Machine-learning estimates, not calculations

Calculations on hexagonal WC (10-10) on top of cubic ZnSe (110) with estimated r2SCAN+rVV10 (remark: this method failed a lab check: work of separation) yield an interfacial work of separation of 0.88 J/m².

Calculations on Pna21 ZnSiN2(100) on Cmc21 Rb2S3(110) with estimated r2SCAN+rVV10 yield an interfacial work of separation of 0.61 J/m².

With estimated r2SCAN+rVV10, we obtain for rhombohedral Bi2Te3 (0001) on top of rhombohedral SbI3 (0001) an interfacial work of separation of 0.25 J/m².

Calculations on Ru(0001) on NbSi2(0001) (C40 structure) with estimated r2SCAN+rVV10 (remark: this method has passed no lab check, and failed one on pairs that react) yield an interfacial work of separation of 4.84 J/m².

With estimated r2SCAN+rVV10, we obtain for Cmcm HfGe2(021) on Fm-3m Pd(111) an interfacial work of separation of 3.52 J/m².

Calculations on hexagonal Mo2GaC (0001) on top of tetragonal YPO4 (100) with estimated r2SCAN+rVV10 (remark: this method failed a lab check: work of separation) yield an interfacial work of separation of 1.2 J/m².

Calculations on tetragonal WB (001) on top of cubic MgCu2 (100) with estimated r2SCAN+rVV10 yield an interfacial work of separation of 3.25 J/m².

With estimated r2SCAN+rVV10, we obtain for orthorhombic NiGe (101) on top of rhombohedral RbSmSe2 (10-14) (remark: this method failed a lab check: work of separation) an interfacial work of separation of 0.96 J/m².

Calculations on Pnma Ni2Ge(100) on I41md NbAs(103) with estimated r2SCAN+rVV10 yield an interfacial work of separation of 2.26 J/m².

Calculations on cubic CoSi (100) on top of cubic LiI (110) with estimated r2SCAN+rVV10 (remark: this method failed a lab check: work of separation) yield an interfacial work of separation of 0.5 J/m².

With estimated r2SCAN+rVV10, we obtain for cubic Fe (110) on top of monoclinic SrBi2O4 (100) (remark: this method failed a lab check: work of separation) an interfacial work of separation of 0.85 J/m².

With estimated r2SCAN+rVV10, we obtain for Pbcn V2C(111) on Pnma TiB(001) an interfacial work of separation of 5.45 J/m².

With estimated r2SCAN+rVV10, we obtain for hexagonal WN (0001) on top of cubic Ge (100) (remark: this method failed a lab check: work of separation) an interfacial work of separation of 3.4 J/m².

With estimated r2SCAN+rVV10, we obtain for monoclinic Ta2Te3 (20-1) on top of tetragonal BaAu2O4 (110) (remark: this method failed a lab check: work of separation) an interfacial work of separation of 0.64 J/m².

Calculations on orthorhombic Ag3Sn (100) on top of hexagonal Ti2AlN (0001) with estimated r2SCAN+rVV10 yield an interfacial work of separation of 3.65 J/m².

Calculations on hexagonal Ru (10-10) on top of orthorhombic Y3Ge5 (010) with estimated r2SCAN+rVV10 yield an interfacial work of separation of 3.6 J/m².

Calculations on Fm-3m RbCl(100) on P4/nmm AgLaOS(001) with estimated r2SCAN+rVV10 yield an interfacial work of separation of 0.59 J/m².

Calculations on hexagonal CoSn (10-10) on top of orthorhombic YGe3 (001) with estimated r2SCAN+rVV10 yield an interfacial work of separation of 2.35 J/m².

With estimated r2SCAN+rVV10, we obtain for R-3 MgPSe3(0001) on Fm-3m SnF3(111) an interfacial work of separation of 0.16 J/m².

Calculations on cubic LuMg (100) on top of tetragonal ZnGeP2 (100) with estimated r2SCAN+rVV10 (remark: this method failed a lab check: work of separation) yield an interfacial work of separation of 3.49 J/m².

With estimated r2SCAN+rVV10, we obtain for cubic ScNi2 (100) on top of cubic Mo3Ge (100) an interfacial work of separation of 4.84 J/m².

With estimated r2SCAN+rVV10, we obtain for trigonal La2O3 (0001) on top of tetragonal AgAlSe2 (110) an interfacial work of separation of 0.81 J/m².

Calculations on Fm-3m Pb(100) on Fm-3m BaS(100) with estimated r2SCAN+rVV10 (remark: this method failed a lab check: work of separation) yield an interfacial work of separation of 0.44 J/m².

With estimated r2SCAN+rVV10, we obtain for cubic Nb (100) on top of hexagonal Tb (10-11) an interfacial work of separation of 2.91 J/m².